{"formula": "TbNiPd4", "sg": "Cmcm", "xc": "ML-PBEsol", "intrinsic resistivity at 300 K [μΩ-cm]": 18}
{"formula": "CaGa2Te4", "sg": "Cccm", "case": "temp. 300 K", "xc": "ML-r2SCAN+rVV10", "lattice thermal conductivity κl in the absence of isotopic disorder [W/m-K]": 1.5}